Task: estimate the ML-r²SCAN+rVV10 and r²SCAN result for Cd5TeS4 [Pm].
Answer: effective mass of the hole polaron 0.91 m_e

Q: What does ML-r²SCAN+rVV10 and r²SCAN give for Ca₂Fe₂GeTe₅ [P-1]?
A: The effective mass of the hole polaron is 1.62 m_e.

Q: What does ML-r2SCAN give for BiAlN₂ [Pna2₁]?
A: The effective mass of the hole polaron is 1.17 m_e.

Task: estimate the ML-r²SCAN+rVV10 and r²SCAN result for K3TaSe4 [Ccc2].
Answer: effective mass of the hole polaron 3.00 m_e